# Output of a DFT surrogate for materials that may not exist (not first-principles results)

ML-r²SCAN+rVV10 with HSE06 band edges run on tetragonal Ni3P(110)/tetragonal ZrO2(100) Schottky contact, lattice match 2 (remark: this method failed a lab check) finished: Φ_Bn = 2.08 eV
ML-DFT-r2SCAN run on NbV2O6 in P4_2/mnm, No. 136 finished: shear modulus = 109 GPa
ML-DFT-r2SCAN run on CoPd2Sc in I4/mmm, No. 139 finished: bulk modulus B_0 = 147 GPa
an ML model of the study of adsorption in HSE06+D4 (starting from r²SCAN's structures) run on Zn2SnY in I4/mmm, No. 139, (001)-oriented surface finished: energy of adsorption of NH3 from the D4-corrected HSE06 hybrid functional = -0.89 eV
ML-DFT-r2SCAN run on ordered MgIn0.8Ga0.2 in P4/mmm, No. 123 finished: Drude plasma energy ħΩ_p = 9.04 eV
ML-DFT-r2SCAN run on Cu4AgPd5 in P4/mmm, No. 123 finished: Drude plasma energy ħΩ_p = 5.84 eV
ML-r²SCAN+rVV10 run on amorphous Ga47Sb11S42 (remark: a learned potential made the glass) finished: E-modulus = 58 GPa
an ML model of a learned potential run on Si0.44Al0.44La0.12Ox glass finished: mass density = 3.03 g cm⁻³
ML-r²SCAN on a learned potential's paths run on scandium phosphide in Fm-3m, No. 225, interstitial P (P_i) diffusion, path: the easiest finished: activation barrier for hopping = 0.69 eV
ML-r²SCAN+rVV10 run on TiS2/1L ZrS2 finished: unrelaxed work of adhesion = 0.25 J/m²
ML-DFT-r2SCAN run on Be6Sn2Te3S15 in P1, (100) surface finished: surface formation energy = 0.26 J/m²
an ML model of a dielectric-dependent hybrid + spin-orbit coupling run on β-Ga2O3/β-Al1.5Ga0.5O3 on β-Al0.25Ga1.75O3(−201) (remark: this method failed a lab check) finished: ΔE_c (second layer relative to the first layer) = 1.23 eV